| formula | symmetry | system | theory | result |
|---|---|---|---|---|
| SrAu2Se2 | I41/amd | at 300 K | ML-r2SCAN+rVV10 | isotopically pure lattice thermal conductivity 1.1 W/(m K) |
| Nd2PoSe2 | P-3m1, No. 164 | at 300 K | ML-r2SCAN+rVV10 | isotopically pure lattice thermal conductivity 2.9 W/(m K) |
| Ag4K2SeTe2 | C2/m, No. 12 | temperature: 300 | ML-r2SCAN+rVV10 | mean lattice thermal conductivity with one isotope of each element at 300 K by the Boltzmann equation in r2SCAN 0.4 W/(m K) |
| B2C2Mg | Cmce, No. 64 | at 300 K | ML-r²SCAN | isotopically pure lattice thermal conductivity 32 W/(m K) |
| Tl4SnSb2Te | I-4 | temperature: 300 | ML-r2SCAN+rVV10 | mean lattice thermal conductivity with one isotope of each element at 300 K by the Boltzmann equation in r2SCAN 0.7 W/(m K) |
| CaGa2HfN4 | I-42m, No. 121 | - | ML-r2SCAN+rVV10 | mean lattice thermal conductivity with one isotope of each element at 300 K by the Boltzmann equation in r2SCAN 21 W/(m K) |
| LiCaMgAlS4 | Pc | at 300 K | ML-r2SCAN+rVV10 | isotopically pure lattice thermal conductivity 5 W/(m K) |
| CsNaPaS3 | P21/m | at 300 K | ML-r2SCAN+rVV10 | isotopically pure lattice thermal conductivity 1.5 W/(m K) |